Estimated by a model fitted to DFT

We ran ML-predicted r2SCAN+rVV10 on Pnma TiSi(001) on Pnma Cr3C2(001) and found that its interface separation energy is 3.92 J/m².

We ran ML-predicted r2SCAN+rVV10 on tetragonal MgF2 (100) with an orthorhombic RbO (011) overlayer and found that its interface separation energy is 0.27 J/m².

When orthorhombic Ag2SO4 (001) with a trigonal TiTe2 (0001) overlayer is calculated with ML-predicted r2SCAN+rVV10 (remark: this method failed a lab check: work of separation), the interface separation energy is 0.4 J/m².

When Pm-3m TmMg(100) on Fm-3m Ir2P(100) is calculated with ML-predicted r2SCAN+rVV10, the interface separation energy is 5.24 J/m².

When P6/mmm ScB2(11-20) on I4/mcm Hf2Si(101) is calculated with ML-predicted r2SCAN+rVV10, the interface separation energy is 3.36 J/m².

We ran ML-predicted r2SCAN+rVV10 on hexagonal YCu5 (11-21) with a hexagonal Nd (0001) overlayer and found that its interface separation energy is 2.44 J/m².

When cubic GaAs (100) with a hexagonal WC (10-10) overlayer is calculated with ML-predicted r2SCAN+rVV10 (remark: this method failed a lab check: work of separation), the interface separation energy is 2.2 J/m².

We ran ML-predicted r2SCAN+rVV10 on monoclinic InTaO4 (110) with a cubic CoSi2 (110) overlayer (remark: this method failed a lab check: work of separation) and found that its interface separation energy is 1.57 J/m².

We ran ML-predicted r2SCAN+rVV10 on P6/mmm La10Si8O3(10-10) on Fd-3m LaRu2(111) and found that its interface separation energy is 2.31 J/m².

We ran ML-predicted r2SCAN+rVV10 on cubic Y2Ti2O7 (100) with a cubic TaN (100) overlayer (remark: this method failed a lab check: work of separation) and found that its interface separation energy is 1.72 J/m².

When tetragonal HfSiS (001) with a bcc Na (111) overlayer is calculated with ML-predicted r2SCAN+rVV10, the interface separation energy is 0.61 J/m².

We ran ML-predicted r2SCAN+rVV10 on MoSi2-type TaNi2 (001) with a cementite-type Cr3C (010) overlayer and found that its interface separation energy is 5.26 J/m².

We ran ML-predicted r2SCAN+rVV10 on cubic TmAu (110) with an orthorhombic Cu2SnTe3 (010) overlayer and found that its interface separation energy is 1.55 J/m².

We ran ML-predicted r2SCAN+rVV10 on marcasite-type NiSb2 (110) with an orthorhombic SrNbO3 (010) overlayer and found that its interface separation energy is 1.81 J/m².

When cubic Ni3Ge (110) with a fcc Cu (111) overlayer is calculated with ML-predicted r2SCAN+rVV10, the interface separation energy is 3.7 J/m².

We ran ML-predicted r2SCAN+rVV10 on hexagonal PtSn (10-11) with a rhombohedral Ti2O3 (11-20) overlayer and found that its interface separation energy is 1.58 J/m².

We ran ML-predicted r2SCAN+rVV10 on cubic BP (110) with a rhombohedral LaAlO3 (10-14) overlayer and found that its interface separation energy is 1.98 J/m².

We ran ML-predicted r2SCAN+rVV10 on tetragonal BaTe2 (100) with a trigonal Sb2Te (0001) overlayer (remark: this method failed a lab check: work of separation) and found that its interface separation energy is 0.41 J/m².

When R-3m LaCuO2(01-12) on R-3 CrBr3(0001) is calculated with ML-predicted r2SCAN+rVV10, the interface separation energy is 0.39 J/m².

When scheelite-type CaZnF4 (101) with a monoclinic Nb2Se (001) overlayer is calculated with ML-predicted r2SCAN+rVV10 (remark: this method failed a lab check: work of separation), the interface separation energy is 0.75 J/m².

We ran ML-predicted r2SCAN+rVV10 on L12 Ni3Si (110) with a cubic V3Sn (110) overlayer and found that its interface separation energy is 6.24 J/m².

When R-3m LiPb(01-12) on Fd-3m Lu2Ti2O7(110) is calculated with ML-predicted r2SCAN+rVV10 (remark: this method failed a lab check: work of separation), the interface separation energy is 0.94 J/m².

When tetragonal GeO2 (100) with a cubic ZrB12 (110) overlayer is calculated with ML-predicted r2SCAN+rVV10 (remark: this method failed a lab check: work of separation), the interface separation energy is 2.67 J/m².

We ran ML-predicted r2SCAN+rVV10 on Fm-3m Fe3Al(100) on P-3m1 TiS2(0001) (remark: this method failed a lab check: work of separation) and found that its interface separation energy is 2.46 J/m².

We ran ML-predicted r2SCAN+rVV10 on I4/mmm In(101) on Pnma Ir3Si4(100) and found that its interface separation energy is 1.99 J/m².

We ran ML-predicted r2SCAN+rVV10 on cubic Co2MnSi (111) with a tetragonal TiAl3 (112) overlayer and found that its interface separation energy is 3.96 J/m².

We ran ML-predicted r2SCAN+rVV10 on F-43m ZnS(100) on Fm-3m CdO(100) and found that its interface separation energy is 0.95 J/m².

When K (110) on top of TaB (101) is calculated with ML-predicted r2SCAN+rVV10 (remark: this method has passed no lab check, and failed one on pairs that react), the work of interfacial separation per unit area is 1.04 J/m².

When orthorhombic K2S3 (100) with an orthorhombic BaMgF4 (010) overlayer is calculated with ML-predicted r2SCAN+rVV10, the interface separation energy is 0.37 J/m².

When Pnma Co2Si(101) on R-3m RbSmS2(10-14) is calculated with ML-predicted r2SCAN+rVV10 (remark: this method failed a lab check: work of separation), the interface separation energy is 1.56 J/m².

When tetragonal Nb21S8 (110) with a hcp Er (10-10) overlayer is calculated with ML-predicted r2SCAN+rVV10, the interface separation energy is 3.13 J/m².

When cubic Li2Se (111) with an orthorhombic Cu2GeTe3 (010) overlayer is calculated with ML-predicted r2SCAN+rVV10 (remark: this method failed a lab check: work of separation), the interface separation energy is 0.28 J/m².